# Surrogate-model predictions for known or invented materials

Q: What does ML-r2SCAN+rVV10 give for glassy Si0.66H0.2O0.09N0.05 (2.115 g/cc) (remark: a learned potential made the glass)?
A: The formation energy is -0.28 eV/atom.

Q: What does ML-r2SCAN+rVV10 give for glassy Hf0.39Ta0.37Al0.18Sc0.06O2.06 (remark: a learned potential made the glass)?
A: The formation energy is -3.37 eV/atom.

Q: What does ML-r2SCAN+rVV10 give for glassy Te0.53Se0.35Ge0.12 (remark: a learned potential made the glass)?
A: The formation energy is 0.02 eV/atom.

Q: What does ML-r2SCAN+rVV10 give for amorphous Nb55B27Sr18 oxynitride with 20% N (remark: a learned potential made the glass)?
A: The formation energy is -2.54 eV/atom.

Q: What does ML-r2SCAN+rVV10 give for glassy silicon aluminum oxynitride (Al/(Si+Al) = 0.23, N/(N+O) = 0.39) (remark: a learned potential made the glass)?
A: The formation energy is -2.18 eV/atom.

Task: estimate the ML-r2SCAN+rVV10 result for glassy Ta0.58Si0.3Hf0.12O2.29 (remark: a learned potential made the glass).
Answer: formation energy -3.07 eV/atom

Task: estimate the ML-r2SCAN meta-GGA result for melt-quenched amorphous Co0.85B0.09Si0.06 (remark: a learned potential made the glass).
Answer: formation energy 0.04 eV/atom

Task: estimate the ML-r2SCAN+rVV10 result for glassy Bi0.58La0.36Zr0.06O1.53 (remark: a learned potential made the glass).
Answer: formation energy -2.32 eV/atom

Task: estimate the ML-r2SCAN+rVV10 result for glassy aluminum yttrium lanthanum oxynitride (Y/(Al+Y+La) = 0.24, La/(Al+Y+La) = 0.15, N/(N+O) = 0.12) (remark: a learned potential made the glass).
Answer: formation energy -3.21 eV/atom

Task: estimate the ML-r2SCAN+rVV10 result for glassy Hf0.7Al0.15Sc0.15O1.85 (remark: a learned potential made the glass).
Answer: formation energy -3.68 eV/atom

Q: What does ML-r2SCAN+rVV10 give for glassy B0.91Y0.09Ox (remark: a learned potential made the glass)?
A: The formation energy is -2.69 eV/atom.

Q: What does ML-r2SCAN+rVV10 give for glassy In0.7Ga0.13Sn0.09Ge0.08O1.58 (remark: a learned potential made the glass)?
A: The formation energy is -1.80 eV/atom.

Q: What does ML-r2SCAN+rVV10 give for glassy Si-B (43 at.% B, balance Si, 2.346 g/cc) (remark: a learned potential made the glass)?
A: The formation energy is 0.30 eV/atom.

Q: What does ML-r2SCAN+rVV10 give for glassy Te0.6Se0.18Sn0.12Ge0.1 (remark: a learned potential made the glass)?
A: The formation energy is -0.03 eV/atom.

Task: estimate the ML-r2SCAN+rVV10 result for amorphous Ga55Ba24Ta21 oxide (remark: a learned potential made the glass).
Answer: formation energy -2.57 eV/atom

Q: What does ML-r2SCAN meta-GGA give for melt-quenched amorphous W0.71Lu0.29 (remark: a learned potential made the glass)?
A: The formation energy is 0.38 eV/atom.